{"compound": "NiBaGe", "space_group": "P63/mmc", "method": "ML-r²SCAN", "remark": "without LO-TO splitting", "highest optical phonon frequency at Γ [1/cm]": 234}
{"compound": "Fe5O2F8", "space_group": "P6322", "method": "ML-r2SCAN+U+rVV10", "remark": "without LO-TO splitting", "highest optical phonon frequency at Γ [1/cm]": 669}
{"compound": "TbKRb2Cl6", "space_group": "Fm-3m", "method": "ML-r2SCAN+rVV10", "remark": "without LO-TO splitting", "highest optical phonon frequency at Γ [1/cm]": 301}
{"compound": "GaTaBaSi2O9", "space_group": "Cc", "method": "ML-r²SCAN", "remark": "without LO-TO splitting", "highest optical phonon frequency at Γ [1/cm]": 1079}
{"compound": "Ca6Ge2N", "space_group": "P-421c", "method": "ML-r²SCAN", "remark": "without LO-TO splitting", "highest optical phonon frequency at Γ [1/cm]": 391}
{"compound": "TaFe3O7", "space_group": "C2/m", "method": "ML-r2SCAN+U", "remark": "without LO-TO splitting", "highest optical phonon frequency at Γ [1/cm]": 859}
{"compound": "AcNbO4", "space_group": "C2/c", "method": "ML-r2SCANh", "remark": "without LO-TO splitting", "highest optical phonon frequency at Γ [1/cm]": 822}
{"compound": "TiSrBaF8", "space_group": "Cmc21", "method": "ML-r2SCAN+rVV10", "remark": "without LO-TO splitting", "highest optical phonon frequency at Γ [1/cm]": 632}
{"compound": "Cd4Ta6Ba8O27", "space_group": "P21", "method": "ML-r²SCAN", "remark": "without LO-TO splitting", "highest optical phonon frequency at Γ [1/cm]": 834}
{"compound": "CdHg4S5", "space_group": "P3m1", "method": "ML-r2SCAN+rVV10", "remark": "without LO-TO splitting", "highest optical phonon frequency at Γ [1/cm]": 307}
{"compound": "NpCuTlS3", "space_group": "Cmcm", "method": "ML-r2SCAN+rVV10", "remark": "without LO-TO splitting", "highest optical phonon frequency at Γ [1/cm]": 319}
{"compound": "LiBTe2", "space_group": "I-42d", "method": "ML-HSE", "remark": "without LO-TO splitting", "highest optical phonon frequency at Γ [1/cm]": 560}
{"compound": "Li2AlPbP3O12", "space_group": "Cc", "method": "ML-PBE0", "remark": "without LO-TO splitting", "highest optical phonon frequency at Γ [1/cm]": 1217}
{"compound": "HfAg2Rb2Te4", "space_group": "P42/mcm", "method": "ML-r2SCANh", "remark": "without LO-TO splitting", "highest optical phonon frequency at Γ [1/cm]": 197}
{"compound": "Cs2NiC2", "space_group": "P-3m1", "method": "ML-r²SCAN", "remark": "without LO-TO splitting", "highest optical phonon frequency at Γ [1/cm]": 1806}
{"compound": "potassium calcium trifluoride fluoroperovskite", "space_group": "Pm-3m", "method": "ML-r²SCAN", "remark": "without LO-TO splitting", "highest optical phonon frequency at Γ [1/cm]": 426}